Estimated by a model fitted to DFT

Crystal & Space group & Case & Method & Remark & Result \\
\hline
rhombohedral LaAlO3 & R-3c & nearest-neighbor pair of a vacancy on the O site and O in place of one Al atom & surrogate HSE06 & shallow levels aren't counted & transition level for -1/-2 relative to the VBM 4.27 eV \\
hexagonal La2O3 & - & Sc on La's site next to interstitial La & surrogate HSE06 & shallow levels aren't counted & transition level above valence band (+2/+1) 4.3 eV \\
α-quartz SiO2 & - & substitutional S on the O site with interstitial C as its nearest neighbour & ML-predicted HSE06 & shallow levels aren't counted & +2/+1 charge-state transition energy above the VBM 2.37 eV \\
silicon & - & interstitial Co next to interstitial Fe & ML-estimated HSE06 & shallow levels aren't counted & +2/+1 level relative to the VBM 0.27 eV \\
HfSiO4 & I41/amd & complex of P at a site normally held by Si and interstitial Be at nearest-neighbour separation & surrogate HSE06 & shallow levels aren't counted & ε(+1/-1) referenced to the valence band edge 5.43 eV \\
corundum (Al2O3) & - & As occupying one O site as a nearest neighbour of Fe at a site normally held by Al & surrogate HSE06 & shallow levels aren't counted & thermodynamic +5/+4 level above the valence band 0.13 eV \\
wurtzite AlN & - & Sc on Al's site next to Ta on Al's site & ML-estimated HSE06 & shallow levels aren't counted & +2/+1 level relative to the VBM 3.38 eV \\
4H-SiC & - & Li on the Si sublattice directly beside interstitial O & ML-predicted HSE06 & shallow levels aren't counted & ε(0/-1) above the valence band maximum 0.91 eV \\
monoclinic HfO2 & P21/c & Se-on-O substitution immediately neighbouring a single Cd atom replacing Hf & surrogate HSE06 & shallow levels aren't counted & ε(+2/0) referenced to the valence band edge 1.85 eV \\
monoclinic ZrO2 & P21/c & Cl substituting for O directly beside an interstitial Fe atom & ML-predicted HSE06 & shallow levels aren't counted & ε(+3/+2) − E_V 2.15 eV \\
rutile (TiO2) & - & single O vacancy next to the Mo_Ti substitutional defect & estimated HSE06 & shallow levels aren't counted & +3/+2 thermodynamic level (from VBM) 2.68 eV \\
2H-MoS2 & - & Cl on the S sublattice adjacent to Sr on the Mo sublattice & ML-HSE06 & shallow levels aren't counted & 0/-1 level relative to the VBM 0.32 eV \\
Hf0.5Zr0.5O2 in hafnia's polar orthorhombic form, with Hf and Zr in alternate (001) planes & - & B_Zr substitutional defect paired with C at an interstitial site at nearest-neighbour distance & ML-estimated HSE06 & shallow levels aren't counted & 0/-1 level, VBM-referenced 3.66 eV \\
alpha-BeO & - & nearest-neighbor pair of a H_i interstitial and hafnium on the beryllium site & surrogate HSE06 & shallow levels aren't counted & E(+3/+1) − E_VBM 3.16 eV \\
bixbyite In2O3 & - & nearest-neighbour pair of Ti at a site normally held by In and Ga on the O sublattice & ML-HSE06 & shallow levels aren't counted & thermodynamic charge transition level (+4/+2) from the valence band 1.54 eV \\
quartz-type GeO2 & - & first-neighbour pair formed by Be on the Ge sublattice and the Ge monovacancy & surrogate HSE06 & shallow levels aren't counted & transition level above valence band (-2/-4) 4.75 eV \\
ZrSiO4 & I41/amd & F_O substitutional defect and a single As atom replacing O on neighbouring sites & ML-estimated HSE06 & shallow levels aren't counted & transition level above valence band (+1/0) 2.54 eV \\
zinc-blende GaP & - & F_P substitution paired with a K interstitial & estimated HSE06 & shallow levels aren't counted & transition level above valence band (+1/-1) 1.5 eV \\
wurtzite GaN & P63mc & In on Ga's site next to interstitial vanadium (V, which isn't a vacancy) & ML-DFT-HSE06 & shallow levels aren't counted & transition level above valence band (+3/+2) 1.23 eV \\
α-SnO & - & As on the Sn site next to a F atom occupying an O site & ML-HSE06 & shallow levels aren't counted & (+2/0) level measured from the valence band maximum 0.19 eV \\
InGaZnO4 & P2/m & nearest-neighbour pair of Y substituting for In and substitutional Zn on the Ga site, an ordered alloy & estimated HSE06 & shallow levels aren't counted & E(+1/0) − E_VBM 0.11 eV \\
diamond-cubic Ge & Fd-3m & B substituting for Ge and the Be_i defect side by side & ML-estimated HSE06 & shallow levels aren't counted & transition level above valence band (+1/-1) 0.56 eV \\
cubic Y2O3 & - & Ba on Y's site next to Ge on Y's site & surrogate HSE06 & shallow levels aren't counted & -3/-4 level, VBM-referenced 5.62 eV \\
zincite (ZnO) & - & nearest-neighbour pair of interstitial N and substitutional Cl on the O site & estimated HSE06 & shallow levels aren't counted & energy of the +2/+1 transition above the valence band top 0.42 eV \\